Surrogate-model predictions

With surrogate HSE06 hybrid DFT, we obtain for a Nb_Hf-Lu_Hf pair in polar orthorhombic hafnium oxide (Pca2₁) (remark: shallow levels aren't counted) an acceptor ionization energy (-/0) of 4 eV.